These calculated values have been blurred a little, so none is exact

Within approximate r2SCAN, interstitial Au diffusion in hafnium oxide (Pca2$_1$) (polar orthorhombic, 3+ charge state) is found to have a migration barrier E$_m$ in the [0 0 1] direction of 2.15 eV.

Within approximate r2SCAN, migration of the Sn$_\text{La}$–V$_\text{La}$ pair in lanthanum oxide (P$\bar{3}$m1) (hexagonal, 2- charge state) is found to have a barrier to migration along the (0 0 1) plane of 1.31 eV.

Interstitial Sb diffusion in zinc selenide (F$\bar{4}$3m) (zinc-blende, 3+ charge state) was studied in approximate r2SCAN, where its ΔE$_m$ for 3D migration equals 0.51 eV.

Within approximate r2SCAN, migration of the S$_\text{O}$–V$_\text{O}$ pair in zirconia (P2$_1$/c) (monoclinic, neutral charge state) (remark: In HSE06, in the smaller cell, the end of a hop relaxed to below the form that HSE06's barrier counts from, so that barrier may be too low by about 0.1 eV) is found to have a migration barrier E$_m$ in the [0 1 0] direction of 2.41 eV.